Approximate values from a learned model for known or invented materials.

Calculations on K6O(AsO4)I in F-43m with ML-DFT (r2SCAN) yield an electron band mass of 0.46 m_e.

Calculations on KAgH2 in I-42d with ML-DFT (r2SCAN) yield an electron band mass of 0.54 m_e.

Calculations on CsPH4 in Cmcm with ML-DFT (r2SCAN) yield an electron band mass of 0.61 m_e.

With ML-r2SCAN+U, we obtain for BaCo(SeO4)2 in R-3 an electron band mass of 0.53 m_e.

Calculations on double perovskite Ba2HoNbO6 with ML-HSE06 with spin-orbit coupling where it matters, over all directions yield an electron band mass of 0.73 m_e.

With ML-DFT (r2SCAN), we obtain for Ca2Be3O5 in Cmmm an electron band mass of 0.67 m_e.

With ML-DFT (r2SCAN), we obtain for AgMg4Ti5O16 in P1 an electron band mass of 12.4 m_e.

With ML-DFT (r2SCAN), we obtain for K3InC12O12F18 in P-3 an electron band mass of 8.2 m_e.

Calculations on AgMg2AlS4 in I-42m with ML-r2SCAN, without spin-orbit coupling, over all directions yield an electron band mass of 0.273 m_e.

With ML-r2SCAN+U, we obtain for Ca2NiTeO6 in P21/c an electron band mass of 0.57 m_e.

With ML-DFT (r2SCAN), we obtain for Ca8Zn8Pd7PtO24 in C2 an electron band mass of 1.78 m_e.

With ML-r2SCAN+rVV10, we obtain for C26H36Cl4O8Pd in P-1 an electron band mass of 13.6 m_e.

With ML-r2SCAN+U, we obtain for CoSi11IrO18 in Fd-3m an electron band mass of 15.4 m_e.

Calculations on La7MnBr12 in R-3 with ML-r2SCAN+rVV10 yield an electron band mass of 3.6 m_e.

Calculations on Ca2AuO3 in C2/m with ML-r2SCAN+rVV10 yield an electron band mass of 0.62 m_e.

Calculations on Ba3Sb2 in P-3m1 with ML-r2SCAN+rVV10 yield an electron band mass of 0.43 m_e.